- Al2CLa3Y3 [Fm-3m]: ML-r2SCAN imaginary part of the dielectric function at 633 nm 20.6